{"formula": "RuY gate on HfSiO₄", "xc": "ML-r2SCAN", "remark": "a learned potential made the glass; this method failed a lab check", "effective work function [eV]": 3.74}
{"formula": "crystalline HfY gate on ZrO₂, with 7 interfacial O atoms per nm²", "xc": "ML-r2SCAN", "remark": "a learned potential made the glass; this method failed a lab check", "effective work function [eV]": 3.44}
{"formula": "largely disordered IrNi gate on HfO₂", "xc": "ML-r2SCAN", "remark": "a learned potential made the glass; this method failed a lab check", "effective work function [eV]": 4.78}
{"formula": "Hf₃La gate on HfSiO₄", "xc": "ML-r2SCAN", "remark": "a learned potential made the glass; this method failed a lab check", "effective work function [eV]": 3.71}
{"formula": "largely disordered TlMo gate on SiO₂", "xc": "ML-r2SCAN", "remark": "a learned potential made the glass; this method failed a lab check", "effective work function [eV]": 3.83}
{"formula": "AuSc gate on Al₂O₃", "xc": "ML-r2SCAN", "remark": "a learned potential made the glass; this method failed a lab check", "effective work function [eV]": 3.55}
{"formula": "Sr₃Hf gate on Al₂O₃", "xc": "ML-r2SCAN", "remark": "a learned potential made the glass; this method failed a lab check", "effective work function [eV]": 3.28}
{"formula": "largely disordered BeIr gate on Al₂O₃, with 2 interfacial O atoms per nm²", "xc": "ML-r2SCAN", "remark": "a learned potential made the glass; this method failed a lab check", "effective work function [eV]": 4.62}